Surrogate-model predictions

V2GaC(10-10) with a ScAl3(110) overlayer was studied in estimated r2SCAN+rVV10, where its W_sep equals 2.21 J m-2.
Cu2MgSiSe4(010) with a Hf3AlN(021) overlayer was studied in estimated r2SCAN+rVV10 (remark: this method failed a lab check: work of separation), where its W_sep equals 1.91 J m-2.
Within estimated r2SCAN+rVV10, PtGe(001) with a HfIr3(100) overlayer is found to have a W_sep of 4.14 J m-2.
Rh(001) deposited on TiSi(001) was studied in estimated r2SCAN+rVV10 (remark: this method has passed no lab check, and failed one on pairs that react), where its W_sep equals 4.81 J m-2.
Within estimated r2SCAN+rVV10, Ta2B(001) with a Rh2P(100) overlayer is found to have a W_sep of 6.13 J m-2.
Within estimated r2SCAN+rVV10, Bi2Ir2O7(100) with a ThN(100) overlayer is found to have a W_sep of 4.29 J m-2.
Within estimated r2SCAN+rVV10, Fddd TiGe2(010) on P-62m TaN(10-10) is found to have a W_sep of 3.08 J m-2.
Ce(001) on TaN(10−10) (tungsten carbide structure) was studied in estimated r2SCAN+rVV10 (remark: this method has passed no lab check, and failed one on pairs that react), where its W_sep equals 2.99 J m-2.
Pnma PtSi(101) on F-43m AlAs(110) was studied in estimated r2SCAN+rVV10 (remark: this method failed a lab check: work of separation), where its W_sep equals 1.53 J m-2.
Within estimated r2SCAN+rVV10, I41md NbAs(001) on I4/mmm Ba2HfS4(001) (remark: this method failed a lab check: work of separation) is found to have a W_sep of 1.6 J m-2.
Within estimated r2SCAN+rVV10, Fe2B(101) with a Sr(10-11) overlayer is found to have a W_sep of 2.12 J m-2.
Within estimated r2SCAN+rVV10, CoPt(100) with a Hf3AlN(010) overlayer is found to have a W_sep of 4.85 J m-2.